formula & theory & remark & estimated Tauc optical gap [eV] \\
\hline
amorphous CaO-La2O3-BaO (molar ratio 64.2:21.2:14.5) & ML-r²SCAN with HSE06's shift & a learned potential made the glass; this method failed a lab check & 4.38 \\
amorphous Hf49Nb31La13Si7 oxide & ML-r²SCAN with HSE06's shift & a learned potential made the glass; this method failed a lab check & 4.49 \\
amorphous Sc45Hf42La13 oxide & ML-r²SCAN with HSE06's shift & a learned potential made the glass; this method failed a lab check & 5.45 \\
amorphous Si71Zr16Ge13 oxide & ML-r²SCAN with HSE06's shift & a learned potential made the glass; this method failed a lab check & 6.09 \\